Machine-learning estimates, not calculations

[surrogate HSE06] monoclinic hafnium dioxide (space group P2_1/c), Te_O–V_Hf complex (remark: shallow levels aren't counted): transition level above valence band (0/-2) = 2.63 eV